Q: What does ML-r2SCAN+rVV10 give for amorphous Sn66Ge18In16 oxide (remark: a learned potential made the glass)?
A: The density is 6.28 g cm⁻³.

Q: What does ML-r2SCAN+rVV10 give for (SnO₂)₀.₇₁(ZnO)₀.₁₉(HfO₂)₀.₁ glass (remark: a learned potential made the glass)?
A: The density is 6.77 g cm⁻³.